Surrogate-model predictions

crystal & theory & remark & work of separation [J/m²] \\
\hline
Ir(111) (Fm$\bar{3}$m)/InP(111)A (F$\bar{4}$3m) stack & estimated r2SCAN+rVV10 & this method failed a lab check: work of separation & 3.37 \\
V$_{3}$Sn(100) (Pm$\bar{3}$n)/TiSi$_{2}$(111) (Fddd) stack & estimated r2SCAN+rVV10 & - & 3.62 \\
Im-3m Mo(110) on I4/mmm Y2BiO2(103) & estimated r2SCAN+rVV10 & - & 2.24 \\
Co(10$\bar{1}$1) (P6$_{3}$/mmc)/Ca$_{4}$Sb$_{2}$O(001) (I4/mmm) stack & estimated r2SCAN+rVV10 & this method failed a lab check: work of separation & 1.56 \\
P4/nmm Bi2OS2(001) on P-421m BaTe3(001) & estimated r2SCAN+rVV10 & - & 0.24 \\
R-3m RbErS2(10-11) on Fd-3m Ge(100) & estimated r2SCAN+rVV10 & - & 0.77 \\
Ni$_{2}$Si(001) (Pnma)/NbIr(101) (P4/mmm) stack & estimated r2SCAN+rVV10 & - & 4.38 \\
AlP(100) (F$\bar{4}$3m)/MgIn$_{2}$S$_{4}$(100) (Fd$\bar{3}$m) stack & estimated r2SCAN+rVV10 & - & 2.38 \\